orthorhombic Cu2IrO6 (Pnnm) was studied in ML-r²SCAN, where its formation energy with spin-orbit coupling equals -0.55 eV/atom.
Within ML-r²SCAN, cubic InPdY4 (F-43m) is found to have a formation energy with spin-orbit coupling of -0.57 eV/atom.